Machine-learning estimates, not calculations

Within ML-predicted HSE06, Be on In's site next to P on In's site in bixbyite In2O3 (Ia-3) is found to have a binding energy (positive if they attract) (Fermi level at mid-gap) of 1.21 eV.

Interstitial Fe next to interstitial N in monoclinic HfO2 (P21/c) was studied in ML-estimated HSE06, where its binding energy (positive if they attract) (Fe_i(+1) + N_i(+1) → Fe_i–N_i(+2)) equals 0.82 eV.